Surrogate-model predictions

Compound	System	Theory	Binding energy with pair and constituents neutral [eV]
α-Al2O3	S at an O site beside N in place of one O atom	estimated HSE06	0.42